Estimated by a model fitted to DFT

estimated r2SCAN+rVV10 predicts that an orthorhombic BiTi8O7 (010)/tetragonal AcOBr (001) stack (remark: this method failed a lab check: work of separation) has an interface separation energy of 0.33 J/m2.
estimated r2SCAN+rVV10 gives a cubic Ir (100)/cubic LuMg (111) stack an interface separation energy of 4.87 J/m2.
estimated r2SCAN+rVV10 gives a L10 NbIr (101)/orthorhombic IrSi (011) stack an interface separation energy of 3.81 J/m2.
estimated r2SCAN+rVV10 gives Fd-3m PrMg2(100) on P4/nmm NaMgAs(101) (remark: this method failed a lab check: work of separation) an interface separation energy of 1.19 J/m2.
estimated r2SCAN+rVV10 predicts that a hexagonal Ru7B3 (0001)/trigonal Ti2O (0001) stack has an interface separation energy of 6.34 J/m2.
estimated r2SCAN+rVV10 gives a cubic SnTe (110)/cubic ZrO2 (110) stack an interface separation energy of 0.74 J/m2.
estimated r2SCAN+rVV10 gives a NaTl-type LiGa (100)/fcc Rh (100) stack an interface separation energy of 3.76 J/m2.
estimated r2SCAN+rVV10 predicts that a hexagonal Co (10-11)/tetragonal CrO2 (101) stack has an interface separation energy of 2.44 J/m2.
estimated r2SCAN+rVV10 predicts that an orthorhombic Cs2S3 (110)/trigonal Pr2O2Se (0001) stack has an interface separation energy of 0.34 J/m2.
estimated r2SCAN+rVV10 gives an orthorhombic Co2Si (001)/tetragonal MoO2 (101) stack an interface separation energy of 2.44 J/m2.
estimated r2SCAN+rVV10 predicts that a cubic AlP (110)/tetragonal CuGaS2 (110) stack has an interface separation energy of 1.9 J/m2.
estimated r2SCAN+rVV10 predicts that Fd-3m TiW(111) [bcc (111)] on Pm-3m PaIr3(110) has an interface separation energy of 6.34 J/m2.
estimated r2SCAN+rVV10 predicts that Pb (001) deposited on MoSi2 (101) (remark: this method has passed no lab check, and failed one on pairs that react) has a work of interfacial separation per unit area of 1.43 J/m2.
estimated r2SCAN+rVV10 gives a B2 VTc (100)/hexagonal TaB2 (10-12) stack an interface separation energy of 5.86 J/m2.
estimated r2SCAN+rVV10 predicts that a trigonal Sb2Te (0001)/cubic AlP (110) stack (remark: this method failed a lab check: work of separation) has an interface separation energy of 0.41 J/m2.
estimated r2SCAN+rVV10 predicts that an orthorhombic PtSi (011)/fcc Pt (100) stack has an interface separation energy of 4.12 J/m2.
estimated r2SCAN+rVV10 predicts that an orthorhombic CoGe2 (201)/CrB-type TaB (111) stack has an interface separation energy of 3.22 J/m2.
estimated r2SCAN+rVV10 predicts that Cmcm NiB(111) on Fm-3m Li3Sb(111) (remark: this method failed a lab check: work of separation) has an interface separation energy of 1.24 J/m2.
estimated r2SCAN+rVV10 gives a fcc Au (110)/CrB-type TaB (001) stack an interface separation energy of 3.27 J/m2.
estimated r2SCAN+rVV10 predicts that Pb (001) deposited on MoB (112) (remark: this method has passed no lab check, and failed one on pairs that react) has a work of interfacial separation per unit area of 1.71 J/m2.
estimated r2SCAN+rVV10 predicts that Ce (001) deposited on La2SiO5 (−101) (remark: this method failed a lab check: a work of adhesion's change between two substrates) has a work of interfacial separation per unit area of 1.19 J/m2.
estimated r2SCAN+rVV10 predicts that Fm-3m LaS(100) on P63/mcm Zr5Al3C(10-10) has an interface separation energy of 1.5 J/m2.
estimated r2SCAN+rVV10 predicts that Pm-3n Mo3Ga(100) on Pca21 ZrO2(100) (remark: this method failed a lab check: work of separation) has an interface separation energy of 2.15 J/m2.
estimated r2SCAN+rVV10 gives a cubic ZrRh3 (110)/ilmenite-type CaSnO3 (10-14) stack (remark: this method failed a lab check: work of separation) an interface separation energy of 2.37 J/m2.